1. Ba2Sb2O7 [Imma]: ML-DD-r2SCANH with spin-orbit coupling estimated E$_g$ 4.0 eV
2. NiGeO4 [P-3m1]: ML-r2SCAN+U bulk modulus 75 GPa